AgSnO(AsO4) in C2/c, (100) surface, from the bulk band edges by ML-DFT-HSE06 → ionization energy 7.15 eV
CsP$_3$SnTh (011) surface in Cmcm, from the bulk band edges by ML-r2SCAN+rVV10 → ionization energy 4.41 eV
Ga$_2$N$_4$Sr$_3$ (31$\bar{2}$) surface in C2/c, from the bulk band edges by ML-DFT-HSE06 → ionization energy 3.19 eV
Cl$_3$La$_2$N (110) surface in Pbcn, from the bulk band edges by ML-DFT-HSE06 → ionization energy 6.59 eV